Neural-network predictions for materials that may not exist.

## ferric niobate (FeNbO4) [C2/m]
ML-HSE06, on the structure from r2SCAN+U results
electronic permittivity: 4.7

## C15H17F2NO2 [P21]
ML-r2SCAN+rVV10 results
formation energy: -0.3 eV/atom

## TaRuAs [F-43m], Si on the As site
ML-r2SCAN with HSE06 band edges results
remark: further charges may be stable
transition level above valence band (0/-1): 0.0 eV

## EuLu3O6 [P63/mmc]
ML-r2SCAN meta-GGA results
formation energy: -3.6 eV/atom

## CaZnO2 [Pna21], Te on the O site
ML-HSE06 hybrid DFT results
remark: further charges may be stable
transition level above valence band (+1/0): 1.1 eV

## PtP2 [Pa-3], Sn on P's site, in the growth that favours it most
ML-r2SCAN with HSE06 band edges results
remark: further charges may be stable
formation energy with Fermi level in mid gap: 1.1 eV

## LaPt2 (111) on TiO2 (101) (I41/amd)
ML-r2SCAN+rVV10 with HSE06 band edges results
remark: this method failed a lab check
electron barrier: 0.1 eV

## BeGa2SiAs4(1 2 1) surface [I-4]
ML-r2SCAN meta-GGA results
ionization energy: 5.3 eV

## a-Si-B-O-N (cation ratio Si:B = 80:20, N/(N+O) = 0.44)
ML-r2SCAN+rVV10 results
remark: a learned potential made the glass
Young's modulus: 127 GPa

## Cs2SnCl6 (100) covered by NaLuS2 (10-14)
ML-r2SCAN+rVV10 with HSE06 band edges results
valence offset (film less substrate): 2.1 eV

## Sc2VMoO6 [R3]
ML-r2SCAN+U and HSE06 results
static dielectric constant: 15

## Aurivillius-phase barium bismuth tantalate(1 0 2) surface [I4/mmm], from the bulk band edges
ML-HSE06 hybrid DFT results
ionization energy: 6.8 eV